Rough figures, taken from calculations and perturbed at random

crystal, space group, system, theory, remark, result
HfZrO4, Pc, "Ga on Hf's site next to La on Zr's site, an ordered alloy", approximate HSE06, some electrons of Ga_Hf–La_Zr(-4) may be the host's own; the host may rearrange around Ga_Hf–La_Zr(-4), ε(-2/-4) above the valence band maximum 5.85 eV
HfO2, Pca21, Zr on Hf's site next to interstitial H, approximate HSE06, -, neutral-state association energy -0.35 eV
4H-SiC, -, Si_C substitution next to a F_i interstitial, approximate HSE06, -, transition level below conduction band (+3/+1) 2.62 eV
α-quartz SiO2, P3221, nearest-neighbor pair of a potassium interstitial and a Hf_Si substitution, approximate HSE06, the host may rearrange around Hf_Si–K_i(0), neutral binding energy 1.06 eV